Estimated by a model fitted to DFT

Pt(111) on an ε-TaN-type TaN(101̄1) substrate was studied in ML-r2SCAN+rVV10 (remark: this method has passed no lab check, and failed one on pairs that react), where its work of separation equals 4 J/m². Within ML-r2SCAN+rVV10, a Sb₂Se₃(101) [Pnma]/AlP(110) [F4̄3m] stack is found to have a work of separation of 0.88 J/m². a ZrIr₃(110) [Pm3̄m]/FeSe₂(101) [Pnnm] stack was studied in ML-r2SCAN+rVV10 (remark: this method failed a lab check: work of separation), where its work of separation equals 2.65 J/m². a NiTe₂(0001) [P3̄m1]/CuAl(001) [C2/m] stack was studied in ML-r2SCAN+rVV10, where its work of separation equals 1.38 J/m². Within ML-r2SCAN+rVV10, Im-3m W(110) on Cmcm SrSn(010) is found to have a work of separation of 1.79 J/m². a TaS₂(0001) [P6₃/mmc]/Ta₂Si(112) [I4/mcm] stack was studied in ML-r2SCAN+rVV10, where its work of separation equals 2.57 J/m². Within ML-r2SCAN+rVV10, a Hf₃Ge₂(110) [P4/mbm]/SrZnO₂(100) [Pnma] stack (remark: this method failed a lab check: work of separation) is found to have a work of separation of 2.27 J/m². Pnma Pt2Ge3(100) on P42/mnm NiF2(110) was studied in ML-r2SCAN+rVV10 (remark: this method failed a lab check: work of separation), where its work of separation equals 0.81 J/m². a Sc₂Si₂O₇(010) [C2/m]/CdTe(110) [F4̄3m] stack was studied in ML-r2SCAN+rVV10, where its work of separation equals 0.56 J/m². a Hf(0001) [P6₃/mmc]/Pd(110) [Fm3̄m] stack was studied in ML-r2SCAN+rVV10, where its work of separation equals 5.66 J/m². P63/mmc Pt2Si3(0001) on P63/mcm Ti5Si3(0001) was studied in ML-r2SCAN+rVV10, where its work of separation equals 3.77 J/m². a Mo₃Si(111) [Pm3̄n]/TaAs(001) [I4₁md] stack was studied in ML-r2SCAN+rVV10, where its work of separation equals 4.98 J/m². Within ML-r2SCAN+rVV10, Sr(111) on a NaTaO₃(001) substrate (remark: this method failed a lab check: a work of adhesion's change between two substrates) is found to have a work of separation of 1.12 J/m². Within ML-r2SCAN+rVV10, a Sb₂Te₂Se(0001) [R3̄m]/CaMg₂N₂(0001) [P3̄m1] stack is found to have a work of separation of 0.45 J/m². Within ML-r2SCAN+rVV10, an YIr₂(110) [Fd3̄m]/Ta₃N₅(001) [Cmcm] stack (remark: this method failed a lab check: work of separation) is found to have a work of separation of 2.56 J/m². Within ML-r2SCAN+rVV10, a Hf₂Si(101) [I4/mcm]/Ta₂GaC(0001) [P6₃/mmc] stack is found to have a work of separation of 4.14 J/m². P6/mmm TiB2(10-11) on P42/mnm GeO2(110) was studied in ML-r2SCAN+rVV10 (remark: this method failed a lab check: work of separation), where its work of separation equals 1.7 J/m². Within ML-r2SCAN+rVV10, Fd-3m LaPt2(111) on Fm-3m PaAs(100) is found to have a work of separation of 2.36 J/m². Within ML-r2SCAN+rVV10, a BaMoO₃(110) [Pm3̄m]/LiC(101) [Immm] stack (remark: this method failed a lab check: work of separation) is found to have a work of separation of 0.6 J/m². Cmcm ScGe2(021) on P6/mmm YB2(11-20) was studied in ML-r2SCAN+rVV10, where its work of separation equals 2.48 J/m². Within ML-r2SCAN+rVV10, a CrB(111) [Cmcm]/TiSi₂(001) [Cmcm] stack is found to have a work of separation of 3.45 J/m². a CaHBr(001) [P4/nmm]/RbN₃(112) [I4/mcm] stack was studied in ML-r2SCAN+rVV10, where its work of separation equals 0.18 J/m². Within ML-r2SCAN+rVV10, a ScAl₃(110) [Pm3̄m]/Al(111) [Fm3̄m] stack is found to have a work of separation of 1.98 J/m². P-6m2 WN(10-10) on P42/mnm MoO2(100) was studied in ML-r2SCAN+rVV10, where its work of separation equals 0.78 J/m².